Surrogate-model predictions

With surrogate HSE06, we obtain for arsenic incorporated on the oxygen sublattice neighboring rhenium incorporated on the aluminum sublattice (As_O–Re_Al) in theta-Al₂O₃ (remark: shallow levels aren't counted) a (5+/4+) defect level above the top of the valence band of 0.09 eV.
With surrogate HSE06, we obtain for Al on Si's site next to Pd on Si's site in diamond cubic Si [Fd-3m] (remark: shallow levels aren't counted) a (1+/0) defect level above the top of the valence band of 0.38 eV.
Calculations on arsenic incorporated on the indium sublattice neighboring arsenic incorporated on the indium sublattice (As_In–As_In) in zinc-blende InP with surrogate HSE06 (remark: shallow levels aren't counted) yield a (1+/0) defect level above the top of the valence band of 0.91 eV.
With estimated HSE06, we obtain for O on Ge's site next to a vacancy of Si in zinc-blende SiGe [F-43m] (an ordered alloy) (remark: shallow levels aren't counted) a (1-/2-) defect level above the top of the valence band of 0.89 eV.